Learned estimates of DFT results for possibly hypothetical materials.

Q: What does ML-r2SCAN give for orthorhombic BaSrVN₃ [Cmcm]?
A: The density ρ is 5.11 g/cc.